| crystal | space group | system | functional | surface energy [J/m2] |
|---|---|---|---|---|
| PaSi$_2$(11$\bar{2}$2) | P6/mmm | - | ML-r²SCAN+rVV10 | 1.5 |
| La$_6$O$_2$Sn$_3$(001) | I4/mmm | - | ML-r2SCAN meta-GGA | 0.5 |
| Ba8Ga7AsO16 | C2/m | (20-1) surface | ML-r2SCAN meta-GGA | 0.7 |
| N$_3$PdZr$_2$(10$\bar{1}$) | P2$_1$/m | - | ML-r2SCAN meta-GGA | 1.3 |
| Ba3FeMo2O9 | P4mm | (001) surface | ML-r2SCAN meta-GGA | 1.0 |
| Ga$_8$GeIn$_8$Sb$_8$Sn$_3$Te$_4$(102) | P222 | - | ML-r²SCAN+rVV10 | 0.6 |
| Ge$_2$MnS$_3$(11$\bar{2}$0) | P$\bar{3}$m1 | - | ML-r2SCAN meta-GGA | 0.4 |
| fcc Sr(100) | - | - | ML-r²SCAN+rVV10 | 0.4 |